Estimated by a model fitted to DFT

Task: estimate the ML-r2SCAN+rVV10 result for the AlB2-type YSi2(10-11)/cubic MgS(100) interface (remark: this method failed a lab check: work of separation).
Answer: work of separation 0.41 J/m²

Q: What does ML-r2SCAN+rVV10 give for the C15 YNi2(110)/rhombohedral MgTiO3(01-12) interface (remark: this method failed a lab check: work of separation)?
A: The work of separation is 1.74 J/m².

Q: What does ML-r2SCAN+rVV10 give for the hexagonal Co(0001)/tetragonal AgTaF6(001) interface (remark: this method failed a lab check: work of separation)?
A: The work of separation is 0.82 J/m².

Q: What does ML-r2SCAN+rVV10 give for the fcc Pb(100)/α-Cr2O3(0001) interface (remark: this method failed a lab check: work of separation)?
A: The work of separation is 1.18 J/m².

Q: What does ML-r2SCAN+rVV10 give for Cmcm ZrTe5(010) on P4/mmm PdHg(110)?
A: The work of separation is 0.66 J/m².

Q: What does ML-r2SCAN+rVV10 give for B-terminated MgB2(10−14) covered by AgMg(110) (remark: this method has passed no lab check, and failed one on pairs that react)?
A: The work of separation is 1.75 J/m².

Task: estimate the ML-r2SCAN+rVV10 result for Pm-3m ScAl3(110) on R-3 CaSnO3(10-14) (remark: this method failed a lab check: work of separation).
Answer: work of separation 2.4 J/m²

Q: What does ML-r2SCAN+rVV10 give for P63/mmc Zr2InN(0001) on Cmcm FeAl6(111)?
A: The work of separation is 3.62 J/m².

Task: estimate the ML-r2SCAN+rVV10 result for the hexagonal Nd(0001)/orthorhombic Nb2B3(010) interface.
Answer: work of separation 3.04 J/m²

Q: What does ML-r2SCAN+rVV10 give for the tetragonal Ta3B2(100)/hexagonal Cd(10-10) interface?
A: The work of separation is 2.49 J/m².

Q: What does ML-r2SCAN+rVV10 give for the trigonal TiSe2(0001)/monoclinic MgV2O6(001) interface (remark: this method failed a lab check: work of separation)?
A: The work of separation is 0.25 J/m².

Task: estimate the ML-r2SCAN+rVV10 result for the CsCl-type NdHg(100)/orthorhombic SrHfO3(010) interface (remark: this method failed a lab check: work of separation).
Answer: work of separation 1.65 J/m²

Task: estimate the ML-r2SCAN+rVV10 result for N-terminated Ta2N(−12−11) covered by La(001) (remark: this method has passed no lab check, and failed one on pairs that react).
Answer: work of separation 2.64 J/m²

Q: What does ML-r2SCAN+rVV10 give for P63/mmc Ho(0001) on P6/mmm YB2(10-11)?
A: The work of separation is 2.67 J/m².

Q: What does ML-r2SCAN+rVV10 give for Fm-3m Al(110) on Pnma Sb2Se3(101) (remark: this method failed a lab check: work of separation)?
A: The work of separation is 0.73 J/m².

Task: estimate the ML-r2SCAN+rVV10 result for the tetragonal Ir3Si(001)/cubic LaRh2(110) interface.
Answer: work of separation 4.29 J/m²

Q: What does ML-r2SCAN+rVV10 give for Fm-3m Co2MnAl(100) on Cmcm Sr3Sn2O7(100) (remark: this method failed a lab check: work of separation)?
A: The work of separation is 1.45 J/m².

Task: estimate the ML-r2SCAN+rVV10 result for the hexagonal Nb3Te4(10-10)/monoclinic LuNbO4(010) interface (remark: this method failed a lab check: work of separation).
Answer: work of separation 0.84 J/m²

Task: estimate the ML-r2SCAN+rVV10 result for the tetragonal Ta2Si(112)/antifluorite K2S(111) interface (remark: this method failed a lab check: work of separation).
Answer: work of separation 1.24 J/m²

Q: What does ML-r2SCAN+rVV10 give for Fm-3m TiC(100) on P4/mbm Mo3B2(100)?
A: The work of separation is 4.31 J/m².

Task: estimate the ML-r2SCAN+rVV10 result for the rhombohedral KBrO3(11-20)/orthorhombic GeSe(001) interface.
Answer: work of separation 0.24 J/m²

Q: What does ML-r2SCAN+rVV10 give for Sr-terminated SrVO3(001) covered by Al3Sc(111) (remark: this method has passed no lab check, and failed one on pairs that react)?
A: The work of separation is 0.91 J/m².

Q: What does ML-r2SCAN+rVV10 give for the fcc Cu(100)/orthorhombic RuB2(001) interface?
A: The work of separation is 3.24 J/m².

Task: estimate the ML-r2SCAN+rVV10 result for CuPd(110) on SrMoO4(001) (scheelite structure) (remark: this method failed a lab check: a work of adhesion's change between two substrates).
Answer: work of separation 0.76 J/m²